Task: estimate the ML-r2SCAN result for Mo4S7 (No. 85).
Answer: bulk over shear modulus 1.53

Q: What does ML-r2SCAN give for TiNbGeC (No. 186)?
A: The bulk over shear modulus is 2.01.

Task: estimate the ML-r2SCAN result for HfNbVMo3P2 (No. 127).
Answer: bulk over shear modulus 2.06

Task: estimate the ML-r2SCAN result for Zr6TiGa2 (No. 189).
Answer: bulk over shear modulus 2.16

Task: estimate the ML-r2SCAN result for CuSi (No. 227).
Answer: bulk over shear modulus 3.13

Q: What does ML-r2SCAN give for Y3Zn2Pt7 (R-3m)?
A: The bulk over shear modulus is 2.53.

Q: What does ML-r2SCAN+rVV10 give for PbOsBr6 (No. 15)?
A: The bulk over shear modulus is 2.22.

Task: estimate the ML-r2SCAN result for Ru2GeC (P4/mmm).
Answer: bulk over shear modulus 2.71

Q: What does ML-r2SCAN give for Ir2MnAl (P4/mmm)?
A: The bulk over shear modulus is 2.01.

Q: What does ML-r2SCAN give for Mn3Rh2Cu (No. 2)?
A: The bulk over shear modulus is 2.18.

Q: What does ML-r2SCAN give for Y2SeF4 (No. 166)?
A: The bulk over shear modulus is 2.08.

Q: What does ML-r2SCAN+rVV10 give for C6H6Cl2CaN2S2 (No. 15)?
A: The bulk over shear modulus is 2.58.

Task: estimate the ML-r2SCAN+rVV10 result for Sr2MgSbAs (No. 11).
Answer: bulk over shear modulus 1.69

Task: estimate the ML-r2SCAN result for pyrochlore Dy2Zr2O7.
Answer: bulk over shear modulus 1.85

Task: estimate the ML-r2SCAN result for Co4CON2 (I4/mmm).
Answer: bulk over shear modulus 2.49

Q: What does ML-r2SCAN give for NiPdAl2 (Pmc21)?
A: The bulk over shear modulus is 2.53.